Estimated by a model fitted to DFT

a cubic PrB6(111)/hexagonal Ti2GaC(0001) stack was studied in ML-r²SCAN+rVV10, where its ideal work of separation equals 3.89 J/m2.

a hexagonal Zr(0001)/hexagonal LaGa2(0001) stack was studied in ML-r²SCAN+rVV10, where its ideal work of separation equals 3.31 J/m2.

an orthorhombic LaInO3(100)/orthorhombic CaZrO3(100) stack was studied in ML-r²SCAN+rVV10, where its ideal work of separation equals 2.94 J/m2.

Within ML-r²SCAN+rVV10, a tetragonal Ca4Bi2O(001)/monoclinic Ba3P14(010) stack is found to have an ideal work of separation of 0.37 J/m2.

a monoclinic HgCdO2(010)/cubic PbSe(100) stack was studied in ML-r²SCAN+rVV10, where its ideal work of separation equals 0.79 J/m2.

Within ML-r²SCAN+rVV10, a hexagonal MoP(0001)/orthorhombic Bi2TeO5(100) stack (remark: this method failed a lab check: work of separation) is found to have an ideal work of separation of 2.64 J/m2.

CuAu(101) on BeO(11−20) (wurtzite structure) was studied in ML-r²SCAN+rVV10 (remark: this method failed a lab check: a work of adhesion's change between two substrates), where its ideal work of separation equals 0.65 J/m2.

Within ML-r²SCAN+rVV10, Rh(001) on Co-ended CoSi(111) (FeSi structure) (remark: this method has passed no lab check, and failed one on pairs that react) is found to have an ideal work of separation of 4.6 J/m2.

Within ML-r²SCAN+rVV10, P63/mmc Nb2GaC(0001) on Pm-3m PrHg(110) is found to have an ideal work of separation of 2.9 J/m2.

a cubic Nb3Au(110)/cubic C(100) stack was studied in ML-r²SCAN+rVV10 (remark: this method failed a lab check: work of separation), where its ideal work of separation equals 4.67 J/m2.

an orthorhombic Ag3Sn(001)/rhombohedral NaInSe2(10-14) stack was studied in ML-r²SCAN+rVV10 (remark: this method failed a lab check: work of separation), where its ideal work of separation equals 0.52 J/m2.

the Ir(001)/calcite-structured MgCO3(10−14) interface was studied in ML-r²SCAN+rVV10 (remark: this method failed a lab check: a work of adhesion's change between two substrates), where its ideal work of separation equals 0.65 J/m2.

Within ML-r²SCAN+rVV10, a cubic ThRh3(100)/tetragonal CuInSe2(101) stack (remark: this method failed a lab check: work of separation) is found to have an ideal work of separation of 2.89 J/m2.

Pm-3m MgPd(110) on Pnma BaH2(001) was studied in ML-r²SCAN+rVV10 (remark: this method failed a lab check: work of separation), where its ideal work of separation equals 1.05 J/m2.

a rhombohedral NaYS2(10-14)/monoclinic ZrO2(111) stack was studied in ML-r²SCAN+rVV10, where its ideal work of separation equals 0.84 J/m2.

a hexagonal Sm(0001)/cubic Nb(111) stack was studied in ML-r²SCAN+rVV10, where its ideal work of separation equals 3.04 J/m2.

Within ML-r²SCAN+rVV10, a hexagonal WC(10-10)/tetragonal HgI2(001) stack (remark: this method failed a lab check: work of separation) is found to have an ideal work of separation of 0.42 J/m2.

P63/mmc Dy(0001) on P63/mmc CuS(0001) was studied in ML-r²SCAN+rVV10, where its ideal work of separation equals 4.64 J/m2.

C2/m BaBiO3(010) on Pnma LaYO3(001) was studied in ML-r²SCAN+rVV10, where its ideal work of separation equals 1.79 J/m2.

a hexagonal ZrTe(11-20)/cubic Ir(100) stack was studied in ML-r²SCAN+rVV10, where its ideal work of separation equals 3.7 J/m2.

a trigonal Li2ZrF6(10-10)/tetragonal Sr4As2O(001) stack was studied in ML-r²SCAN+rVV10, where its ideal work of separation equals 0.74 J/m2.

Within ML-r²SCAN+rVV10, Im-3m Ir3Ge7(110) on P6222 CrSi2(10-10) (remark: this method failed a lab check: work of separation) is found to have an ideal work of separation of 3.22 J/m2.

a cubic Nb3Ge(100)/cubic SrCl2(110) stack was studied in ML-r²SCAN+rVV10 (remark: this method failed a lab check: work of separation), where its ideal work of separation equals 0.76 J/m2.

Within ML-r²SCAN+rVV10, a cubic ScNi2(111)/W(110) [Im-3m] stack is found to have an ideal work of separation of 4.98 J/m2.